Estimates for ideal, clean interfaces

AcH₂(111)/V₂GaC(0001) stack; ML-estimated r2SCAN+rVV10; W_sep: 2.28 J/m^2